Compound & Space group & Theory & Result \\
\hline
Mg₆Au₅Sn & R-3, No. 148 & ML-r2SCAN & minimum Drude plasma frequency over polarization directions 5.71 eV \\
Mg9In14GeS32 & Cmm2 & ML-HSE06 & estimated smallest direct band-gap energy Eg,dir 2.28 eV \\